Estimates, from a fitted model

compound | ML-estimated band gap [eV]
RbMn(BO2)3 | 4.62
calcium copper oxide Ca0.6Cu0.4O | 1.61
Co0.95F0.05Cl2 | 3.82
barium gallium gold selenide BaGaAuSe3 | 2.03
CdInNd3S7 | 2.44
In2.93Co0.07O4 | 3.02
calcium europium magnesium nitride CaEuMgN2 | 1.46
TbBiS2O | 1.02